Surrogate-model predictions

Calculations on a C atom occupying an O lattice site next to a Si atom occupying an Y lattice site in C-type Y<sub>2</sub>O<sub>3</sub> with ML-estimated HSE yield a binding energy of the complex for (C<sub>O</sub>-Si<sub>Y</sub>)<sup>+2</sup> formed from C<sub>O</sub><sup>+1</sup> + Si<sub>Y</sub><sup>+1</sup> (energy cost of separating the pair) of 2.35 eV.
With ML-predicted HSE, we obtain for a substitutional Pt atom next to a H interstitial in diamond (C) a binding energy of the complex for (Pt<sub>C</sub>-H<sub>i</sub>)<sup>0</sup> formed from Pt<sub>C</sub><sup>0</sup> + H<sub>i</sub><sup>0</sup> (energy cost of separating the pair) of 2.04 eV.
Calculations on a Li atom occupying a La lattice site next to a C interstitial in A-type La<sub>2</sub>O<sub>3</sub> with ML-estimated HSE yield a binding energy of the complex for (Li<sub>La</sub>-C<sub>i</sub>)<sup>+2</sup> formed from Li<sub>La</sub><sup>-2</sup> + C<sub>i</sub><sup>+4</sup> (energy cost of separating the pair) of 2.95 eV.
With estimated HSE, we obtain for a P atom occupying a Zn lattice site next to a Sn atom occupying a Zn lattice site in wurtzite ZnO a binding energy of the complex for (P<sub>Zn</sub>-Sn<sub>Zn</sub>)<sup>+1</sup> formed from P<sub>Zn</sub><sup>+1</sup> + Sn<sub>Zn</sub><sup>+1</sup> + e⁻ (energy cost of separating the pair) of 0.47 eV.